Surrogate-model predictions

{"formula": "polar orthorhombic HfO₂", "sg": "No. 29", "case": "iodine replacing oxygen neighboring a vacancy on the oxygen sublattice (I_O–V_O)", "xc": "surrogate hybrid DFT (HSE06)", "binding energy (positive if they attract) (between neutral defects) [eV]": 1.08}
{"formula": "4H-SiC", "case": "chlorine replacing carbon neighboring oxygen replacing carbon (Cl_C–O_C)", "xc": "ML-predicted hybrid DFT (HSE06)", "remark": "shallow levels aren't counted", "transition level above valence band (+2/+1) [eV]": 2.06}
{"formula": "corundum (Al₂O₃)", "case": "beryllium replacing aluminum neighboring interstitial carbon (Be_Al–Cᵢ)", "xc": "estimated hybrid DFT (HSE06)", "binding energy (positive if they attract) (Be_Al(-1) + C_i(+2) → Be_Al–C_i(+1)) [eV]": 2.57}